Learned estimates of DFT results for possibly hypothetical materials:

[ML-r2SCAN] AgAuIn (Pnma), Au and In on each other's sites, charge: 0: energy to exchange two nearby atoms = 0.58 eV
[ML-r2SCAN] Zr5Fe2C3 (R-3m), Fe and Zr on each other's sites, charge: 0: energy to exchange two nearby atoms = 2.85 eV
[ML-r²SCAN+U] barium nickel tungstate (Fm-3m), Ni and W on each other's sites, charge: 0: energy to exchange two nearby atoms = 3.75 eV
[ML-r2SCAN] ZnY2S4 (Fd-3m), Y and Zn on each other's sites, charge: 0: energy to exchange two nearby atoms = 1.53 eV
[ML-r2SCAN] SrSn2O5 (P-1), Sr and Sn on each other's sites, charge: 0: energy to exchange two nearby atoms = 2.96 eV
[ML-r2SCAN] La2ZnCo3As4Pt2 (C2/m), Co and As on each other's sites, charge: 0: energy to exchange two nearby atoms = 1.82 eV
[ML-r2SCAN] Ti3Co2Ir (P-3m1), Ir and Co on each other's sites, charge: 0: energy to exchange two nearby atoms = 0.11 eV
[ML-r2SCAN] WCd4Ca5 (P4/mmm), Cd and W on each other's sites, charge: 0: energy to exchange two nearby atoms = 0.46 eV
[ML-r2SCAN] Sc3Mg3Ag2 (Pmmm), Ag and Mg on each other's sites, charge: 0: energy to exchange two nearby atoms = 0.13 eV
[ML-r2SCAN] Tc8NiPd (Amm2), Ni and Pd on each other's sites, charge: 0: energy to exchange two nearby atoms = -0.33 eV
[ML-r2SCAN] HfTi2Sb (Cmcm), Sb and Ti on each other's sites, charge: 0: energy to exchange two nearby atoms = 2.56 eV
[ML-r2SCAN] HfRu3C (Pm-3m), Ru and Hf on each other's sites, charge: 0: energy to exchange two nearby atoms = 5.09 eV
[ML-r2SCAN] Ca2Y6BiSe7 (Fm-3m), Se and Y on each other's sites, charge: 0: energy to exchange two nearby atoms = 6.96 eV
[ML-r2SCAN] GaTi3C4 (Pm-3m), Ga and Ti on each other's sites, charge: 0: energy to exchange two nearby atoms = 1.11 eV
[ML-r2SCAN] Ba4P (R-3m), Ba and P on each other's sites, charge: 0: energy to exchange two nearby atoms = 3.00 eV
[ML-r²SCAN+rVV10] ordered CdTe0.5Se0.5 (Cm), Te and Cd on each other's sites, charge: 0: energy to exchange two nearby atoms = 3.79 eV
[ML-r2SCAN] Sn2P2Te6 (P2_1/c), P and Te on each other's sites, charge: 0: energy to exchange two nearby atoms = 1.24 eV
[ML-r²SCAN+rVV10] Au2ScCrS4 (C2/c), Sc and Au on each other's sites, charge: 0: energy to exchange two nearby atoms = 2.35 eV
[ML-r2SCAN] ScZnSi (P-62m), Zn and Si on each other's sites, charge: 0: energy to exchange two nearby atoms = 0.99 eV
[ML-r2SCAN] W2CoPt8 (C2/m), W and Co on each other's sites, charge: 0: energy to exchange two nearby atoms = 0.41 eV
[ML-r2SCAN] Ba3SeO3 (I4_132), O and Se on each other's sites, charge: 0: energy to exchange two nearby atoms = 2.23 eV
[ML-r2SCAN] ScZr5 (P6/mmm), Sc and Zr on each other's sites, charge: 0: energy to exchange two nearby atoms = 0.13 eV
[ML-r2SCAN] Hf5Si3 (P6_3/mcm), Hf and Si on each other's sites, charge: 0: energy to exchange two nearby atoms = 4.92 eV
[ML-r2SCAN] Ru3AlN (R-3m), Al and Ru on each other's sites, charge: 0: energy to exchange two nearby atoms = 1.73 eV
[ML-r2SCAN] PtCuAu6 (Fm-3m), Pt and Cu on each other's sites, charge: 0: energy to exchange two nearby atoms = 0.24 eV
[ML-r2SCAN] Li2Pd (I4/mmm), Li and Pd on each other's sites, charge: 0: energy to exchange two nearby atoms = 0.81 eV
[ML-r2SCAN] Na6UO6 (R-3m), Na and U on each other's sites, charge: 0: energy to exchange two nearby atoms = 4.60 eV
[ML-r2SCAN] Y2Pd3Ge5 (Ibam), Pd and Ge on each other's sites, charge: 0: energy to exchange two nearby atoms = 0.76 eV
[ML-r2SCAN] Sc3TaN4 (Pm-3m), Ta and Sc on each other's sites, charge: 0: energy to exchange two nearby atoms = -0.14 eV
[ML-r²SCAN+U] CoTaRe2O5 (Pm), Co and Re on each other's sites, charge: 0: energy to exchange two nearby atoms = 1.74 eV
[ML-r2SCAN] SrMg2 (P63/mmc), Sr and Mg on each other's sites, charge: 0: energy to exchange two nearby atoms = 1.23 eV
[ML-r²SCAN+rVV10] Ba2Y2S5 (Pbam), S and Y on each other's sites, charge: 0: energy to exchange two nearby atoms = 5.82 eV